Estimates, from a fitted model

Each compound, then its ML-estimated formation enthalpy [eV/atom]
HfGe3: -0.43
Ru3N: 0.07
Cs6Mo10O33: -2.10
KZnO: -1.36
Cu0.02Ti0.98H1.5: -0.45
ReH4PO4: -1.31
Sc5Ir3: -0.86
LiPb2I5: -0.79
Li3Te: -0.96
V1.96Se2.55S0.45: -0.93
Cs2CrCoO5: -1.84
Zr5Co3: -0.32
MgVTe2: -0.79
RbAuBr0.44Cl3.56: -1.03
Ba3Mo2N6: -0.87
Er2GeO5: -3.29